Formula & Symmetry & System & Functional & Remark & Result \\
\hline
SmFeSn & Pnma & - & ML-r²SCAN & - & plasma frequency 1.60 eV \\
N3Se3F3 & R-3 & (01-15) surface & ML-r2SCAN+rVV10 & - & surface energy 0.16 J/m² \\
AlCuGeS4 & I-4 & fluorine dopant on a sulfur site & ML-r2SCAN with HSE06 band edges & further charges may be stable & transition level above valence band (+1/0) 1.17 eV \\
(001)-oriented VGeS3 surface & C2/m & from the bulk band edges & ML-r2SCAN+rVV10 & - & ionization potential 5.49 eV \\
(210)-oriented In2Dy2Ge7Se13 surface & Pnma & from the bulk band edges & ML-HSE06 & 4f levels left out & ionization potential 5.35 eV \\
CaH2O & P3m1 & - & ML-r²SCAN & - & electronic permittivity by r2SCAN 2.96 \\
gold(001) on magnesium fluoride (110) & - & - & ML-r2SCAN+rVV10 & this method failed a lab check & work of separation 0.49 J/m² \\
Al2O3-doped SiO2 glass (23.5 mol% Al2O3) & - & - & ML-r²SCAN & a learned potential made the glass & estimated gap with tail states 4.71 eV \\
Sc8Rb21Fr3Te24 & P-4 & - & ML-r2SCAN+rVV10 & - & hole mass 9.8 m_e \\
Na2MgGeO4 & Pc & - & ML-r2SCAN, with HSE06's ε∞ & - & static permittivity 5.41 \\
Al2O3-PbO glass (29.1 mol% PbO, balance Al2O3) & - & - & ML-r2SCAN with HSE06's shift & a learned potential made the glass; this method failed a lab check & estimated Tauc gap 4.24 eV \\
orthorhombic CaSiN2 & - & lithium dopant on a calcium site & ML-r2SCAN with HSE06 band edges & further charges may be stable & transition level above valence band (0/-1) 0.59 eV \\